Properties predicted by machine learning for real and hypothetical materials (not first-principles results).

| crystal | symmetry | system | method | result |
|---|---|---|---|---|
| ZrV₂S₆ | C2/m | - | ML-r2SCAN+rVV10 | estimated band gap 0.00 eV |
| PdIn₂GeS₄(001) | P1 | - | ML-RPBE | adsorption energy of N by RPBE 1.93 eV |
| KVCl₄ | I4̄ | - | ML-r2SCAN+U+rVV10 | mean electron effective mass 12.2 electron masses |
| AgEr₂ScS₅ | Cmc2₁ | - | ML-r2SCAN | formation energy -1.95 eV per atom |
| Pd | - | dilute solid solution of aluminum | ML-r2SCAN | heat of solution from its element -2.68 eV |
| Zr₅Nb₃In₃ | R3 | - | ML-r2SCAN | estimated band gap 0.00 eV |
| HfNi₆Si₄ | R3̄m | - | ML-r2SCAN | estimated band gap 0.00 eV |
| Sr2AgBiS4 | P2/m | - | ML-r2SCAN+rVV10 | formation energy -1.38 eV per atom |